Within ML-r2SCAN, Pt4SiAs5Se2 [P-6m2] is found to have an E_f of -0.39 eV per atom.